Estimated by a model fitted to DFT

{"compound": "MgO", "space_group": "Fm-3m", "system": "Be on Mg's site next to Na on Mg's site", "method": "estimated DFT-HSE06", "remark": "shallow levels aren't counted", "(0/-) level's depth below the conduction band minimum [eV]": 5.57}
{"compound": "h-boron nitride", "space_group": "P6_3/mmc", "system": "arsenic-lanthanum pair (AsB–LaB)", "method": "ML-estimated DFT-HSE06", "association energy ((As_B–La_B)^{2+} formed from As_B^{2+} + La_B^{0}, positive if bound) [eV]": 0.7}